Calculated results with some random noise added

baddeleyite-type HfO2, Si_{Hf}-Ta_{Hf} by approximate DFT-HSE06 → (0/−) level relative to the valence band maximum 4.38 eV
4H-SiC in P63mc, Ti on Si's site next to a vacancy of C by approximate DFT-HSE06 → (−/2−) level relative to the valence band maximum 2.75 eV
theta-Al2O3 in No. 12, Hf_{Al}-V_{O} by approximate DFT-HSE06 → (0/−) level relative to the valence band maximum 6.45 eV
baddeleyite (ZrO2), F_{O}-Ti_{Zr} by approximate DFT-HSE06 → (0/−) level relative to the valence band maximum 4.81 eV